Within ML-r²SCAN+rVV10, Ba5Sb4 [Cmce, orthorhombic] is found to have an electron effective mass m* of 1.25 m_0.
Within ML-r²SCAN+rVV10, KCrTeSe [F-43m] is found to have an electron effective mass m* of 0.53 m_0.
Cu5F5Hg4O4 [Pc, monoclinic] was studied in ML-r²SCAN+rVV10, where its electron effective mass m* equals 0.96 m_0.
Within ML-r²SCAN, Np2CdCuAuO9 [P-3m1] is found to have an electron effective mass m* of 4.1 m_0.
Within ML-r²SCAN+rVV10, C5H6S4 [C2/c, monoclinic] is found to have an electron effective mass m* of 3.3 m_0.
FMoO4Sm [P2, monoclinic] was studied in ML-r²SCAN, where its electron effective mass m* equals 3.2 m_0.
Rb4Ca3Br10 [I4/mmm] was studied in ML-r²SCAN+rVV10, where its electron effective mass m* equals 0.40 m_0.
RbKBe2Cl6 [C2/c] was studied in ML-r²SCAN+rVV10, where its electron effective mass m* equals 0.45 m_0.
AcKNaScTe4 [P21, monoclinic] was studied in ML-r²SCAN+rVV10, where its electron effective mass m* equals 1.00 m_0.
Within ML-r²SCAN, Ag2MnS4Sn [P-31c, trigonal] is found to have an electron effective mass m* of 0.206 m_0.
Within ML-r²SCAN+rVV10, Ag12AsP3S16 [Imm2] is found to have an electron effective mass m* of 0.48 m_0.
Within ML-r²SCAN, CoF4Sn [P-1, triclinic] is found to have an electron effective mass m* of 2.35 m_0.
K4Nd3Y3Tl2Te8S4 [P-1] was studied in ML-r²SCAN+rVV10, where its electron effective mass m* equals 0.72 m_0.
As2CoMnO6 [C2/c, monoclinic] was studied in ML-r²SCAN+U, where its electron effective mass m* equals 1.66 m_0.
Cu2MgO8Pa2 [C2, monoclinic] was studied in ML-r²SCAN, where its electron effective mass m* equals 8.1 m_0.
AlBa5HgSb5Si2 [Pnma, orthorhombic] was studied in ML-r²SCAN+rVV10, where its electron effective mass m* equals 0.63 m_0.
Al5As8Tl3 [P-4, tetragonal] was studied in ML-r²SCAN+rVV10, where its electron effective mass m* equals 0.105 m_0.
KAlAs2S5 [P1] was studied in ML-r²SCAN, where its electron effective mass m* equals 0.83 m_0.
Within ML-r²SCAN+rVV10, Mg(BC4N4)2·2H2O [I-42d, tetragonal] is found to have an electron effective mass m* of 7.0 m_0.
Within ML-r²SCAN+U, Mn3O8Ta2 [I41/a, tetragonal] is found to have an electron effective mass m* of 3.4 m_0.
Within ML-r²SCAN, As3LiO12Ti2 [R-3c, rhombohedral] is found to have an electron effective mass m* of 7.4 m_0.
NaTlAs4O12 [C2/m] was studied in ML-r²SCAN, where its electron effective mass m* equals 0.40 m_0.
F5IN2Se4 [P-1, triclinic] was studied in ML-r²SCAN+rVV10, where its electron effective mass m* equals 1.70 m_0.
Within ML-r²SCAN+rVV10, C12H13NO3S [P21, monoclinic] is found to have an electron effective mass m* of 6.6 m_0.
Within ML-r²SCAN, Mg3Ti2O7 [R-3c] is found to have an electron effective mass m* of 3.0 m_0.
Within ML-r²SCAN+rVV10, C13H13ClCuN2O3 [P-1, triclinic] is found to have an electron effective mass m* of 21.6 m_0.
Within ML-r²SCAN, Cs4AmO5 [C2] is found to have an electron effective mass m* of 18.6 m_0.
BeCl3Rb [C2/m, monoclinic] was studied in ML-r²SCAN+rVV10, where its electron effective mass m* equals 0.43 m_0.
Within ML-r²SCAN, Br4Cl3NPd [P-4m2, tetragonal] is found to have an electron effective mass m* of 0.83 m_0.
LaO6W2 [P1, triclinic] was studied in ML-r²SCAN+U, where its electron effective mass m* equals 3.1 m_0.
C2H2N4S3 [P21/c, monoclinic] was studied in ML-r²SCAN+rVV10, where its electron effective mass m* equals 4.7 m_0.
Cl5F9Fr2ScTaTc [P-1, triclinic] was studied in ML-r²SCAN+rVV10, where its electron effective mass m* equals 36 m_0.